Output of a DFT surrogate for known or invented materials:

Ba4Sr2MgHg3O16 in P-1 by ML-r²SCAN -> effective mass of electrons 1.65 m_e
Gd3Ti4BiO14 in P-1 by ML-r²SCAN -> effective mass of electrons 3.8 m_e
CaSn3S4 in R3 by ML-r²SCAN -> effective mass of electrons 0.53 m_e
LiCuFeAlO4 in P3m1 by ML-r²SCAN -> effective mass of electrons 6.7 m_e